According to ML-r2SCAN meta-GGA, YScGe3 (P63/mmc, hexagonal) has a bulk modulus of 83 GPa. At the ML-r2SCAN+rVV10 with HSE06 band edges level, a film of SrCaSi (101) on Zr3GeO8 (101) shows a valence offset (film less substrate) of 4.08 eV. According to ML-r2SCAN+rVV10, Sc4MgS7 (Cm, monoclinic) has a shear modulus of 46.0 GPa. According to ML-r2SCAN meta-GGA, ThSc2Mg (Fm-3m, cubic) has a plasma frequency of 3.06 eV. According to ML-r2SCAN meta-GGA, AlSiTe (R-3m, rhombohedral) has a formation energy of -0.31 eV per atom. According to ML-HSE06 + spin-orbit coupling, In0.1875Ga0.8125As0.75P0.25/Cd0.4375Mg0.5625S0.625Se0.375, pseudomorphic on GaAs(001) (remark: this method failed a lab check) has an electron barrier from the first layer into the second of -0.01 eV. At the ML-r2SCAN meta-GGA level, a-Si0.51B0.38Y0.11O0.75N0.67 (remark: a learned potential made the glass) shows a static dielectric constant of 6.98. According to ML-r2SCAN+rVV10 with HSE06 band edges, the Pb (111)/ML SnS2 contact (remark: this method failed a lab check) has an electron barrier of 0.16 eV.